Estimates, from a fitted model

# ML-estimated band gap energy [electron volts]; ML-estimated Debye temperature [K]; ML-estimated highest phonon frequency [cm⁻¹]
La0.0026Ca0.0234C0.966Zn0.008 1.8 843 1700
K$_{0.8}$Rb$_{0.2}$SbTe$_{2}$ 0.67 149 170
LaSe$_{0.1}$S$_{1.9}$ 2.4 301 370
Ba$_{7}$Au$_{3}$S$_{9}$F$_{5}$ 2.0 218 440
CaCoSF 1.2 370 400
Hg3SbAs0.96F0.04S3 1.6 143 360
Y0.79Ho0.21VO4 3.7 458 900
K3VMo3Rb4O15 3.6 255 970
MnCrO$_{3}$ 1.7 609 670
Cs$_{2}$Mn$_{3}$IrF$_{12}$ 2.8 251 580
SeS$_{2}$ 2.2 164 430
BiP$_{0.25}$Sb$_{0.75}$O$_{4}$ 3.1 322 930
KTl$_{3}$Ge$_{2}$Se$_{7}$ 1.7 135 300
LuScFe1.8Er0.2O6 1.9 499 690
KTeBrO$_{2}$ 3.4 179 660
Ga$_{8}$S$_{8.54}$Se$_{6.46}$ 2.3 246 390
Tl$_{3}$Ta$_{0.85}$Nb$_{0.15}$Se$_{4}$ 1.7 109 270
NdSb$_{5}$O$_{14}$ 3.7 425 880
Ca$_{0.96}$Sr$_{0.04}$LaFe$_{2}$O$_{6}$ 1.3 490 660
Si$_{3}$Sb$_{4}$ 0.68 232 390
LiV2O7 2.2 350 1000
MnSr(SiN$_{2}$)$_{2}$ 3.0 579 1000
SmSbO$_{4}$ 4.1 427 750
CsYTe$_{2}$ 2.5 174 160